Output of a DFT surrogate for real and hypothetical materials (not simulated directly).

When thulium oxysulfide (Tm2O2S) (space group P-3m1) is calculated with ML-r²SCAN, the elastic stiffness constant C13 is 87 GPa.
When Sr2PdAlO6 (space group I4/m) is calculated with ML-r²SCAN, the elastic stiffness constant C13 is 118 GPa.
When CuInGe2P4 (space group P-42c) is calculated with ML-r2SCAN+rVV10, the elastic stiffness constant C13 is 60 GPa.
We ran ML-r2SCAN+rVV10 on As3H14FGe2InN2O7 (space group P-1) and found that its elastic stiffness constant C13 is 16 GPa.
When Hf3ScFe3Pt6Au (space group I-4m2) is calculated with ML-r²SCAN, the elastic stiffness constant C13 is 149 GPa.
We ran ML-r2SCAN+U on Co2VF6 (space group P4_2/mnm) and found that its elastic stiffness constant C13 is 98 GPa.
We ran ML-r²SCAN on La4GePS2 (space group P4/nmm) and found that its elastic stiffness constant C13 is 35 GPa.
When Mg2CuRuN2 (space group Pmmm) is calculated with ML-r²SCAN, the elastic stiffness constant C13 is 68 GPa.
We ran ML-r²SCAN on Ni4InO5 (space group I4/m) and found that its elastic stiffness constant C13 is 131 GPa.
When NdZn2 (space group Imma) is calculated with ML-r²SCAN, the elastic stiffness constant C13 is 48 GPa.
When GeSi2S8 (space group P-4n2) is calculated with ML-r2SCAN+rVV10, the elastic stiffness constant C13 is 6 GPa.
We ran ML-r²SCAN on LuWO4Cl (space group P-1) and found that its elastic stiffness constant C13 is 50 GPa.